About these data: all values are estimated by a machine-learned model of the named method and are neither calculated nor measured. Some random noise has been added.

For a system consisting of the Sb$_{\mathrm{F}}$-Te$_{\mathrm{F}}$ complex in cubic CaF$_{2}$, the ML-estimated HSE06 hybrid DFT E$_{bind}$ for neutral pair from neutral constituents (positive if bound) is 2.09 eV.
The association energy (neutral pair from neutral constituents, positive = bound) that ML-estimated HSE06 hybrid DFT assigns to a lithium interstitial paired with palladium replacing strontium in antiferrodistortive SrTiO3 is about 2.9 eV.
For the E$_{bind}$ for neutral pair from neutral constituents (positive if bound) for Nb on Si's site next to interstitial Cu in Si2N2O (Cmc21), the ML-estimated HSE06 hybrid DFT value is 1.0 eV.
Next is a H–Mo defect pair (H_O–Mo_i) in bromellite (BeO), where ML-estimated HSE06 hybrid DFT puts the pair binding energy for neutral pair from neutral constituents (energy released on pairing) at 4.05 eV.
